Rough figures, taken from calculations and perturbed at random.

Within the approximate HSE06 approximation, the migration barrier E_m in the [0 0 1] direction for Ge interstitial migration in titanium(IV) oxide (P42/mnm, rutile, +4 charge state) (remark: The test that the top is a first-order saddle didn't settle) takes the value 0.5 eV.
The table lists the approximate HSE06 with spin–orbit coupling ΔSBH for electrons for aluminum in place of silicon on the film side of the interface between amorphous Ti0.50(Si,Ge)0.50 and the underlying Si0.5Ge0.5 (site 11, surrounded by 7 Ti and 2 Si, sample 7) as 0.01 eV.
Question: For Zn migration by the interstitial mechanism in Y2O3 (Ia-3, bixbyite, charge +2), what is the 3D migration barrier in approximate r2SCAN? Answer: about 0.80 eV.
Modelling GaAs0.375Sb0.625/In0.25Al0.75As0.6875Sb0.3125 on InAs0.125P0.875(001) with approximate HSE06 with spin–orbit coupling, one finds that the conduction-band offset (second layer minus the first layer) is 0.42 eV.
